Surrogate-model predictions for real and hypothetical materials (not simulated directly).

formula	functional	remark	effective gate work function φ<sub>m</sub>,eff [eV]
Zn<sub>3</sub>Ni/amorphous Al<sub>2</sub>O<sub>3</sub>	ML-r2SCAN	a learned potential made the glass; this method failed a lab check	3.76
Co<sub>3</sub>Mo/amorphous HfO<sub>2</sub>	ML-r2SCAN	a learned potential made the glass; this method failed a lab check	4.20
TiN on amorphous ZrO2	ML-r2SCAN	a learned potential made the glass; this method failed a lab check	3.64
WZn on amorphous HfO2	ML-r2SCAN	a learned potential made the glass; this method failed a lab check	3.84
LuSn/amorphous SiO<sub>2</sub>	ML-r2SCAN	a learned potential made the glass; this method failed a lab check	3.66
ZrMg/amorphous SiO<sub>2</sub>	ML-r2SCAN	a learned potential made the glass; this method failed a lab check	3.37
crystalline Al3Tc on amorphous Al2O3 with 2 O/nm² between them	ML-r2SCAN	a learned potential made the glass; this method failed a lab check	3.85
crystalline LaTaN<sub>2</sub>/amorphous Al<sub>2</sub>O<sub>3</sub>	ML-r2SCAN	a learned potential made the glass; this method failed a lab check	3.80
Pb3Os on amorphous ZrO2	ML-r2SCAN	a learned potential made the glass; this method failed a lab check	4.17
largely disordered CoRu/amorphous HfO<sub>2</sub>	ML-r2SCAN	a learned potential made the glass; this method failed a lab check	4.51
Bi3Mn on amorphous HfO2 with 7 O/nm² between them	ML-r2SCAN	a learned potential made the glass; this method failed a lab check	4.97
Ta<sub>3</sub>Si/amorphous Al<sub>2</sub>O<sub>3</sub>, interfacial oxygen 7 nm⁻²	ML-r2SCAN	a learned potential made the glass; this method failed a lab check	4.33
Ga3Cu on amorphous HfSiO4	ML-r2SCAN	a learned potential made the glass; this method failed a lab check	4.23
GaZn/amorphous HfO<sub>2</sub>, interfacial oxygen 2 nm⁻²	ML-r2SCAN	a learned potential made the glass; this method failed a lab check	4.21
CuSr on amorphous HfO2	ML-r2SCAN	a learned potential made the glass; this method failed a lab check	3.28
Ni<sub>3</sub>V/amorphous HfO<sub>2</sub>	ML-r2SCAN	a learned potential made the glass; this method failed a lab check	4.19